{"compound": "Pt₆Si₅", "space_group": "P2₁/m, monoclinic", "method": "ML-r2SCAN", "formation enthalpy [eV atom⁻¹]": -0.69}
{"compound": "Ba3RuO6", "space_group": "R-3", "method": "ML-r2SCAN", "bulk modulus K [GPa]": 83}
{"compound": "TiSc₄S₈", "space_group": "R-3m, rhombohedral", "method": "ML-r2SCAN, quasi-harmonic to first order", "r2SCAN-calculated average linear thermal expansivity at T = 300 K [×10⁻⁶ K⁻¹]": 16.6}
{"compound": "CeGa", "space_group": "Cmcm", "method": "ML-r2SCAN", "unscreened plasma frequency [eV]": 2.15}
{"compound": "Ga₂GeSe", "space_group": "I-42d, tetragonal", "system": "Co on the Ga site", "method": "ML-HSE06", "remark": "further charges may be stable", "acceptor level (0/-) above Ev [eV]": 0.45}
{"compound": "bilayer Ta3SnTe6", "method": "ML-r2SCAN+rVV10", "remark": "this method failed a lab check", "work of separation W_sep [J m-2]": 0.373}
{"compound": "Be4SeS3", "space_group": "Pmn21", "system": "F on S's site", "method": "an ML model of the study of a defect (r2SCAN, against HSE06's band edges, with one trapped carrier's self-interaction removed)", "remark": "further charges may be stable", "E_f(defect) at EF = (EV + EC)/2 for the most favorable chemical potentials [eV]": 1.67}
{"compound": "Mg2AlZn3", "space_group": "P63/mmc", "system": "(10-11) surface", "method": "ML-r2SCAN", "work function Φ [eV]": 3.97}
{"compound": "Fm-3m PbS(100) on I-42d CuAlS2(101)", "method": "ML-r2SCAN+rVV10 with HSE06 band edges", "valence-band edge of PbS above that of CuAlS₂ [eV]": 0.62}
{"compound": "amorphous 28.5Y₂O₃–54SiO₂–17.5Al₂O₃ (mol%)", "method": "ML-r2SCAN+rVV10", "remark": "a learned potential made the glass", "formation energy E_f [eV atom⁻¹]": -3.40}
{"compound": "Ga₂MgHf₁₅As₁₄", "space_group": "Imm2, orthorhombic", "method": "ML-r2SCAN", "shear modulus [GPa]": 73}
{"compound": "HfRb₂TeO₆", "space_group": "Fm-3m, cubic", "method": "ML-r2SCAN", "effective mass of a hole (m*h) [m0]": 2.29}
{"compound": "Nb3PdP", "space_group": "P-4m2", "method": "ML-r2SCAN", "unscreened plasma frequency [eV]": 2.45}
{"compound": "IrTc₂Nb₁₇N₂₅", "space_group": "I4/mcm, tetragonal", "method": "ML-r2SCAN", "formation enthalpy [eV atom⁻¹]": -1.02}
{"compound": "Ru₂B₃ contact to Ga₂AsP(001)", "method": "ML-r2SCAN", "interface energy [J m-2]": 1.32}
{"compound": "Mg₃B₂N₄", "space_group": "P4₂/n, tetragonal", "system": "B vacancy", "method": "ML-HSE06", "remark": "further charges may be stable", "donor level (+/0) above Ev [eV]": 2.34}